Estimated by a model fitted to DFT

hexagonal GaN, Y_Ga substitution next to a Fe_i interstitial | ML-HSE06 | energy gain upon Y_Ga(0) + Fe_i(+3) → Y_Ga–Fe_i(+3): 0.22 eV
Ga2O3 (C2/m), Cu substituting Ga and migrating via a Ga vacancy [-4], β-phase | estimated r2SCAN | hopping barrier for long-range diffusion: 1.96 eV
alpha-quartz SiO2 (P3221), Re_Si-K_i pair | estimated HSE06 (remark: shallow levels aren't counted) | -1/-2 level relative to the VBM: 7.42 eV
tetragonal ZrO2, Ca on Zr moving with a neighbouring V_Zr carrying total charge -6 | ML-predicted r2SCAN | migration barrier: 2.96 eV
wurtzite AlN, As at a N site next to Mn replacing an Al atom | ML-predicted HSE06 | binding energy with the Fermi level at the conduction band's bottom: 0.32 eV
zinc-blende AlAs (F-43m), Se substituting for As with K at an interstitial site as its nearest neighbour | ML-estimated HSE06 | binding energy of the neutral pair: 0.04 eV
zinc-blende CdTe, N interstitial adjacent to one Ti atom in place of a host Cd atom | ML-predicted HSE06 | binding energy for all-neutral constituents: 1.05 eV
bulk 2H-WSe2, extra, interstitial fluorine atom paired with interstitial nitrogen | ML-HSE06 | binding energy when E_F lies at the conduction band's bottom: -0.02 eV
zinc-blende GaP (F-43m), nearest-neighbor pair of an extra, interstitial H atom and Nb on the Ga site | ML-predicted HSE06 (remark: shallow levels aren't counted) | energy of the +1/0 transition above the valence band top: 1.18 eV
In2O3 (Ia-3), Se on O moving with a neighbouring V_O carrying total charge +2, bixbyite | estimated HSE06 | energy barrier for diffusion (excluding formation): 2.13 eV
zinc-blende InP, C on P's site next to Sc on In's site | ML-HSE06 | binding energy (positive if they attract) (Fermi level at the conduction band's bottom): -0.03 eV
InGaAs2 (P-4m2), rhenium migration by the interstitial mechanism, ordered zinc-blende, charge +1 | ML-estimated r2SCAN | hopping barrier for long-range diffusion: 0.87 eV